Q: What does ML-r2SCAN+rVV10 with HSE06 band edges give for an Au(111) contact on CaWO4(001), lattice match 2 (remark: this method failed a lab check)?
A: The barrier height ΦBn is 1.70 eV.

Task: estimate the ML-r2SCAN+rVV10 with HSE06 band edges result for a TiSb2(110) contact on hexagonal GaN(11-20) (remark: this method failed a lab check).
Answer: barrier height ΦBn 0.95 eV

Task: estimate the ML-r2SCAN+rVV10 with HSE06 band edges result for a LuS(100) contact on MgAl2O4(111) (remark: this method failed a lab check).
Answer: barrier height ΦBn 1.81 eV

Task: estimate the ML-r2SCAN+rVV10 with HSE06 band edges result for a Pd(100) contact on KNdTe2(10-11), lattice match 2 (remark: this method failed a lab check; 4f levels left out).
Answer: barrier height ΦBn 0.79 eV

Task: estimate the ML-r2SCAN+rVV10 with HSE06 band edges result for a NbSi2(0001) contact on LaCuOSe(101) (remark: this method failed a lab check).
Answer: barrier height ΦBn 1.42 eV

Task: estimate the ML-r2SCAN+rVV10 with HSE06 band edges result for an IrSi(010) contact on ScAlN2(010) [wurtzite (10-10)] (remark: this method failed a lab check).
Answer: barrier height ΦBn 1.79 eV

Task: estimate the ML-r2SCAN+rVV10 with HSE06 band edges result for a TaSi2(10-10) contact on cubic CdSe(110) (remark: this method failed a lab check).
Answer: barrier height ΦBn -0.08 eV

Q: What does ML-r2SCAN+rVV10 with HSE06 band edges give for a hexagonal NbN(10-10) contact on cubic CdS(100) (remark: this method failed a lab check)?
A: The barrier height ΦBn is 1.30 eV.

Task: estimate the ML-r2SCAN+rVV10 with HSE06 band edges result for a Ru4Si3(001) contact on cubic C(100) (remark: this method failed a lab check).
Answer: barrier height ΦBn 4.42 eV

Q: What does ML-r2SCAN+rVV10 with HSE06 band edges give for P4/mmm MnGa(001) on Pnma YScO3(100) (remark: this method failed a lab check)?
A: The barrier height ΦBn is 2.03 eV.

Q: What does ML-r2SCAN+rVV10 with HSE06 band edges give for a CoPt(001) contact on Gd2Sn2O7(110) (remark: this method failed a lab check; 4f levels left out)?
A: The barrier height ΦBn is 1.27 eV.

Task: estimate the ML-r2SCAN+rVV10 with HSE06 band edges result for a Mg(0001) contact on Sb2S3(100) (remark: this method failed a lab check).
Answer: barrier height ΦBn 0.40 eV

Q: What does ML-r2SCAN+rVV10 with HSE06 band edges give for I4/mmm VNi3(001) on P63/mmc GaSe(0001) (remark: this method failed a lab check)?
A: The barrier height ΦBn is 0.65 eV.

Q: What does ML-r2SCAN+rVV10 with HSE06 band edges give for a VH2(110) contact on CaHI(001) (remark: this method failed a lab check)?
A: The barrier height ΦBn is 0.60 eV.

Task: estimate the ML-r2SCAN+rVV10 with HSE06 band edges result for P63/mmc AuSn(10-10) on R-3m RbLaS2(0001), fit 2 (remark: this method failed a lab check).
Answer: barrier height ΦBn 2.94 eV

Task: estimate the ML-r2SCAN+rVV10 with HSE06 band edges result for a TiB2(0001) contact on BAs(111)B (remark: this method failed a lab check).
Answer: barrier height ΦBn 1.13 eV

Task: estimate the ML-r2SCAN+rVV10 with HSE06 band edges result for a ThIr5(10-10) contact on Ca3PN(110) (remark: this method failed a lab check).
Answer: barrier height ΦBn 1.13 eV

Q: What does ML-r2SCAN+rVV10 with HSE06 band edges give for a TaS2(0001) contact on cubic ZnS(110), lattice match 2 (remark: this method failed a lab check)?
A: The barrier height ΦBn is 2.72 eV.

Q: What does ML-r2SCAN+rVV10 with HSE06 band edges give for a NbP(001) contact on cubic C(100) (remark: this method failed a lab check)?
A: The barrier height ΦBn is 4.32 eV.

Task: estimate the ML-r2SCAN+rVV10 with HSE06 band edges result for a Nb(111) contact on BeO(10-10), lattice match 4 (remark: this method failed a lab check).
Answer: barrier height ΦBn 4.44 eV

Task: estimate the ML-r2SCAN+rVV10 with HSE06 band edges result for P-3m1 Ta2C(10-10) on F-43m CdSe(110) (remark: this method failed a lab check).
Answer: barrier height ΦBn -0.27 eV

Task: estimate the ML-r2SCAN+rVV10 with HSE06 band edges result for Im-3m Na(100) on R-3c Ga2O3(0001) (remark: this method failed a lab check).
Answer: barrier height ΦBn 0.43 eV

Q: What does ML-r2SCAN+rVV10 with HSE06 band edges give for R-3m Bi(0001) on P21/c Ba2Bi2O5(10-1) (remark: this method failed a lab check)?
A: The barrier height ΦBn is 1.02 eV.

Q: What does ML-r2SCAN+rVV10 with HSE06 band edges give for a HoHg(110) contact on BaZrO3(100), lattice match 2 (remark: this method failed a lab check; 4f levels left out)?
A: The barrier height ΦBn is 0.30 eV.